ML-DFT (r2SCAN) predicts that non-crystalline hafnium-bismuth-cobalt (51 at.% Hf, 41 at.% Bi and 8 at.% Co) (remark: a learned potential made the glass; the modulus is about 15% above a fully relaxed glass's) has an elastic modulus of 62 GPa. ML-r²SCAN+rVV10 predicts that amorphous Si43Mg38Ta13K6 oxide (remark: a learned potential made the glass) has an elastic modulus of 84 GPa. ML-r²SCAN+rVV10 predicts that tin-germanium-selenium-sulfur glass (13 at.% Sn, 54 at.% Ge, 6 at.% Se and 27 at.% S) (remark: a learned potential made the glass) has an elastic modulus of 50.5 GPa. ML-r²SCAN+rVV10 predicts that amorphous Al60B36Zr4 oxynitride with 25% N (remark: a learned potential made the glass) has an elastic modulus of 138 GPa.